crystal, symmetry, case, theory, remark, result
SrSe, "Fm-3m, #225", lanthanum at the strontium position (La_{Sr}), ML-HSE06, further charges may be stable, (+/0) CTL above the VBM 3.0 eV
C16H12N2NiO5, "P-1, #2", -, ML-r²SCAN+rVV10, -, estimated E_gap 2.0 eV
Eu4BiS6, R-3c, -, ML-r2SCAN, -, plasma frequency 0.6 eV
NbIr3/Ge(110) contact, -, -, ML-r²SCAN with HSE06 band edges, this method failed a lab check, electron injection barrier 0.5 eV